Machine-learning estimates for known or invented materials (not first-principles results):

non-crystalline Nb–Ta–Hf–O (12.7 at.% Nb, 10 at.% Ta, 6.8 at.% Hf and 70.5 at.% O) by ML-r2SCAN (remark: a learned potential made the glass) → dielectric constant κ (static) 19
amorphous Si44Al36B20 oxynitride with 34% N by ML-r2SCAN (remark: a learned potential made the glass) → dielectric constant κ (static) 6.6